Surrogate-model predictions

Formula	System	Functional	Remark	Result
m-HfO2	nearest-neighbour pair of the Cu_i defect and a single O atom replacing Hf	ML-HSE06	-	pair binding energy for a Fermi level at the conduction band's bottom 1.76 eV
4H-SiC	complex of Be substituting for Si and O on the Si site	ML-HSE06	shallow levels aren't counted	energy of the 0/-1 transition below the conduction band bottom 1.56 eV